Mo3Ga3Si2As (space group C2), (110) surface
functional: ML-r2SCAN+rVV10
work function: 4.57 eV

Y2Ni3PdP4 (space group P-4m2), (001) surface
functional: ML-r2SCAN meta-GGA
work function: 4.06 eV

tetragonal HgNaAs (space group P4/nmm), (0 0 1) surface
functional: ML-r2SCAN meta-GGA
work function: 3.15 eV

L12 Rh$_3$Th, (2 1 1) surface
functional: ML-r2SCAN meta-GGA
work function: 3.71 eV

cubic FeMnTaHf (space group F$\bar{4}$3m), (1 1 0) surface
functional: ML-r2SCAN meta-GGA
work function: 4.49 eV

hexagonal ZnRuLa (space group P$\bar{6}$2m), (10$\bar{1}$3) surface
functional: ML-r2SCAN meta-GGA
work function: 3.03 eV

triclinic WAg$_2$Ba$_2$Te$_5$ (space group P1), (1 1 1) surface
functional: ML-r2SCAN meta-GGA
work function: 4.41 eV

Zr3Br (space group P42/n), (130) surface
functional: ML-r2SCAN+rVV10
work function: 3.43 eV

monoclinic Cr$_7$Zr$_6$ (space group C2/m), (2 0 $\bar{1}$) surface
functional: ML-r2SCAN meta-GGA
work function: 3.50 eV

monoclinic Ti$_3$LiO$_6$ (space group C2/m), (4 0 $\bar{1}$) surface
functional: ML-r2SCAN meta-GGA
work function: 3.38 eV

tetragonal MnGa$_4$ (space group I4/m), (1 2 0) surface
functional: ML-r2SCAN meta-GGA
work function: 4.22 eV

tetragonal VNiSi (space group P4/nmm), (0 0 1) surface
functional: ML-r2SCAN meta-GGA
work function: 4.41 eV

trigonal RuFe$_2$Zn$_{12}$Al$_3$Ta$_3$ (space group P$\bar{3}$m1), (01$\bar{1}$2) surface
functional: ML-r2SCAN meta-GGA
work function: 4.46 eV

monoclinic V$_2$TiC$_3$ (space group C2/c), (1 3 1) surface
functional: ML-r2SCAN meta-GGA
work function: 4.04 eV

trigonal TiAsTe$_4$ (space group P321), (30$\bar{3}$2) surface
functional: ML-r2SCAN meta-GGA
work function: 4.93 eV

W3BeC3 (space group Cmcm), (114) surface
functional: ML-r2SCAN meta-GGA
work function: 4.37 eV